The following values are all machine-learning estimates of the named functional's results, rather than calculations or measurements. Some random noise has been added.

Going by surrogate hybrid DFT (HSE06), the pair binding energy (positive if bound) for neutral defects for C on O's site next to interstitial Mo in α-Al2O3 (R-3c) should be 6.3 eV.
Surrogate hybrid DFT (HSE06) puts the pair binding energy (neutral pair from neutral constituents, positive = bound) for a germanium substitutional on silicon next to a palladium substitutional on hafnium in hafnon (hafnium orthosilicate) at 1.0 eV.
Surrogate hybrid DFT (HSE06) predicts the binding energy (positive if they attract) (between neutral defects) for Te on S's site next to interstitial vanadium in zinc-blende ZnS (F-43m) to be about 0.54 eV.
Based on surrogate hybrid DFT (HSE06), the binding energy (neutral pair from neutral constituents, positive = bound) for the Cr(i)–C(O) center in monoclinic zirconium dioxide is estimated at about 5.1 eV.
In this work, the defect binding energy (pair and separate parts all uncharged, positive means bound) for the oxygen adatom with an adsorbed lithium atom as its nearest neighbour in 1L WS2 at the surrogate hybrid DFT (HSE06) level is 1.46 eV.
The table lists the surrogate hybrid DFT (HSE06) association energy (positive = bound) for neutral defects for interstitial F neighboring interstitial F in tungstenite (tungsten disulfide) (P6_3/mmc, #194) as 0.8 eV.
System: Br on As's site next to H on As's site in CuAu-I ordered InGaAs2 (P-4m2, an ordered alloy); functional: surrogate hybrid DFT (HSE06); binding energy of the complex (isolated defects minus complex) for neutral defects: about 1.1 eV.
Here the binding energy E_b (neutral pair from neutral constituents, isolated defects minus complex) for a defect pair of bromine at the carbon position and tellurium at the carbon position (Br_C–Te_C) in 3C-SiC is given by surrogate hybrid DFT (HSE06) as 0.1 eV.
